ML-DFT-r2SCAN gives HfCu4Ga4 [P21/m] a fraction of incident sunlight absorbed by an opaque specimen of 36.8 %.